Machine-learning estimates, not calculations

Ti3Al(10-10)/Co2Si(001) interface by ML-r²SCAN+rVV10 => ideal work of separation 4.41 J m⁻²
CuAl(001)/TlSbTe2(01-12) interface by ML-r²SCAN+rVV10 (remark: this method failed a lab check: work of separation) => ideal work of separation 1.27 J m⁻²
LaRu2(110)/PdHg(110) interface by ML-r²SCAN+rVV10 => ideal work of separation 2.56 J m⁻²
CuPd(110) coating on Sb2O3(100) by ML-r²SCAN+rVV10 (remark: this method failed a lab check: a work of adhesion's change between two substrates) => ideal work of separation 0.75 J m⁻²